Estimates for ideal, clean interfaces

hexagonal ScB2(0001) covered by tetragonal TiAl3(112) by ML-estimated r2SCAN+rVV10 -> separation work 4.8 J m⁻²
fluorite-type NiSi2(110) covered by pyrite-type PdSb2(110) by ML-estimated r2SCAN+rVV10 -> separation work 1.9 J m⁻²
I41/amd Sn(100) on P6/mmm ScB2(11-20) by ML-estimated r2SCAN+rVV10 -> separation work 2.2 J m⁻²
orthorhombic ZrTe5(010) covered by MAX-phase V2GaC(0001) by ML-estimated r2SCAN+rVV10 -> separation work 2.1 J m⁻²
cubic Ca(100) covered by hexagonal Cr2AlC(0001) by ML-estimated r2SCAN+rVV10 -> separation work 2.3 J m⁻²
cubic Mg2Ge(111) covered by cubic ZnS(111)B by ML-estimated r2SCAN+rVV10 -> separation work 1.3 J m⁻²
orthorhombic Ag2GeS3(100) covered by cubic Rb2PtCl6(110) by ML-estimated r2SCAN+rVV10 -> separation work 0.2 J m⁻²
cubic RbI(110) covered by AuCu3-type TmIn3(110) by ML-estimated r2SCAN+rVV10 (remark: this method failed a lab check: work of separation) -> separation work 0.5 J m⁻²
anti-Ruddlesden-Popper Ca4P2O(110) covered by cubic TiC(100) by ML-estimated r2SCAN+rVV10 (remark: this method failed a lab check: work of separation) -> separation work 0.6 J m⁻²
cubic LiBr(100) covered by hexagonal C(0001) by ML-estimated r2SCAN+rVV10 (remark: this method failed a lab check: work of separation) -> separation work 0.2 J m⁻²
δ-Ni2Si(101) covered by hexagonal Pd2Si(10-10) by ML-estimated r2SCAN+rVV10 -> separation work 3.3 J m⁻²
cubic LaS(100) covered by cubic YSe(100) by ML-estimated r2SCAN+rVV10 -> separation work 1.5 J m⁻²